Compound & Symmetry & Method & Result \\
\hline
Sn₃GeMoO₁₁ & R3̄m & ML-r2SCAN+rVV10 & CBM effective mass 0.72 m0 \\
HgSr₄S₅ & Im3̄m & ML-r2SCAN+rVV10 & shear modulus G 30.8 GPa \\